Machine-learning estimates, not calculations

* BaO-terminated BaTiO₃ (001) (cubic perovskite structure) covered by V (110): ML-estimated r2SCAN+rVV10 (remark: this method failed a lab check: a work of adhesion's change between two substrates) interface separation energy 1.2 J m⁻²
* Fm3̄m LaMg₃ (111)/Fm3̄m Al (100) interface: ML-estimated r2SCAN+rVV10 work of separation per unit area 2 J m⁻²
* Pm3̄m ScAl₃ (111)/Immm Li₂PdO₂ (001) interface: ML-estimated r2SCAN+rVV10 (remark: this method failed a lab check: work of separation) work of separation per unit area 1.5 J m⁻²
* Fm3̄m PrH₂ (111)/Fm3̄m CeO₂ (111) interface: ML-estimated r2SCAN+rVV10 (remark: this method failed a lab check: work of separation) work of separation per unit area 2.4 J m⁻²
* Fm3̄m NdSe (100)/P6₃/mmc V₂AlC (101̄0) interface: ML-estimated r2SCAN+rVV10 work of separation per unit area 1.4 J m⁻²
* Pm-3m RuAl(110) on P4/nmm NdOBr(001): ML-estimated r2SCAN+rVV10 (remark: this method failed a lab check: work of separation) work of separation per unit area 0.4 J m⁻²
* P6/mmm HfB2(11-20) on Pnma GeS(001): ML-estimated r2SCAN+rVV10 (remark: this method failed a lab check: work of separation) work of separation per unit area 1.6 J m⁻²
* C2/m TiO (201̄)/Pnma MoGe₂ (001) interface: ML-estimated r2SCAN+rVV10 work of separation per unit area 2.7 J m⁻²
* Cmcm Pd₃S (001)/Pnma Rb₂ZnCl₄ (010) interface: ML-estimated r2SCAN+rVV10 (remark: this method failed a lab check: work of separation) work of separation per unit area 0.5 J m⁻²
* P4₂/mnm MoO₂ (100)/Pnma Cr₃C (001) interface: ML-estimated r2SCAN+rVV10 work of separation per unit area 3.4 J m⁻²
* Pnma Sb₂Se₃ (100)/P4/nmm LaCuOSe (102) interface: ML-estimated r2SCAN+rVV10 work of separation per unit area 0.5 J m⁻²
* Pm3̄m TbMg (100)/R3̄m CuGaO₂ (011̄2) interface: ML-estimated r2SCAN+rVV10 (remark: this method failed a lab check: work of separation) work of separation per unit area 2.7 J m⁻²
* P6₃/mmc Mg (101̄0)/P2₁3 CoSi (100) interface: ML-estimated r2SCAN+rVV10 work of separation per unit area 2.2 J m⁻²
* TiC (001) (rock salt structure) covered by Pd (111): ML-estimated r2SCAN+rVV10 (remark: this method has passed no lab check, and failed one on pairs that react) interface separation energy 3 J m⁻²
* R3m BaTiO₃ (112̄0)/F4̄3m AlAs (110) interface: ML-estimated r2SCAN+rVV10 work of separation per unit area 1.6 J m⁻²
* Fd3̄m LiZn (100)/Fd3̄m Ti₂C (100) interface: ML-estimated r2SCAN+rVV10 work of separation per unit area 2.6 J m⁻²